Estimated by a model fitted to DFT

When cubic Co2FeAl(100) deposited on rhombohedral Bi(0001) is calculated with estimated r2SCAN+rVV10, the work of separation is 1.79 J/m².

We ran estimated r2SCAN+rVV10 on Fd-3m PrPt2(110) on Fm-3m NaI(110) (remark: this method failed a lab check: work of separation) and found that its work of separation is 0.74 J/m².

When I41md NbP(001) on P4/nmm BiOCl(001) is calculated with estimated r2SCAN+rVV10 (remark: this method failed a lab check: work of separation), the work of separation is 1.03 J/m².

When cubic NiSi2(110) deposited on cubic Fe3Si(100) is calculated with estimated r2SCAN+rVV10, the work of separation is 3.83 J/m².

We ran estimated r2SCAN+rVV10 on cubic Ni(111) deposited on cubic Co(110) and found that its work of separation is 3.88 J/m².

We ran estimated r2SCAN+rVV10 on orthorhombic Na3AgO2(110) deposited on cubic ZnGa2O4(100) and found that its work of separation is 2.24 J/m².

We ran estimated r2SCAN+rVV10 on cubic Al(110) deposited on monoclinic Nb6C5(11-1) and found that its work of separation is 2.99 J/m².

We ran estimated r2SCAN+rVV10 on hexagonal WS2(0001) deposited on cubic GaAs(111)A and found that its work of separation is 0.36 J/m².

We ran estimated r2SCAN+rVV10 on triclinic Te3SeO8(001) deposited on tetragonal SrAu2O4(110) and found that its work of separation is 0.79 J/m².

When tetragonal MnF2(100) deposited on orthorhombic BiNbO4(010) is calculated with estimated r2SCAN+rVV10, the work of separation is 0.3 J/m².

We ran estimated r2SCAN+rVV10 on Fm-3m Ca(111) on I4/mmm Ba2HfS4(110) (remark: this method failed a lab check: work of separation) and found that its work of separation is 1.18 J/m².

We ran estimated r2SCAN+rVV10 on P-3m1 SiTe2(0001) on Pnma SrZnO2(001) (remark: this method failed a lab check: work of separation) and found that its work of separation is 0.56 J/m².

When P42/mnm MoO2(100) on Fm-3m Ag(100) is calculated with estimated r2SCAN+rVV10, the work of separation is 0.86 J/m².